However they are worded, all statements below give machine-learned estimates of the named method's results, not calculations or measurements. Some random noise has been added.

Density functional theory with ML-estimated HSE06 puts the binding energy (drop in energy from two distant neutral defects to one neutral pair) for one Ni atom in place of a host In atom as a nearest neighbour of the Pt_i defect in InP at 1.0 eV.
For the Fe interstitial directly beside C occupying one Sc site in Sc2O3 (Ia-3), the ML-estimated HSE06 binding energy (drop in energy from two distant neutral defects to one neutral pair) is 2.92 eV.
The value we adopt for the ML-estimated HSE06 binding energy (drop in energy from two distant neutral defects to one neutral pair) of As substituting for N next to Mn on the Si sublattice in Si3N4 is 2.2 eV.
In this work, the neutral complex binding energy for the Li_Cd substitutional defect immediately neighbouring H at a site normally held by Te in zinc-blende CdTe at the ML-estimated HSE06 level is 0.7 eV.
For the pair binding energy for the Br-on-C substitution next to substitutional O on the C site in 3C-SiC (remark: all defects neutral), the ML-estimated HSE06 value is about 1.61 eV.
The neutral binding energy (referenced to the two isolated neutral defects, positive if pairing is favoured) that ML-estimated HSE06 assigns to Mn substituting for Ga directly beside an extra H atom between lattice sites in Ga2O3 is about 0.7 eV.
ML-estimated HSE06 defect binding energy (pair and separate parts all uncharged, positive means bound) for the Hf-on-W substitution adjacent to Ge at a site normally held by W in monolayer WS2: 0.9 eV.
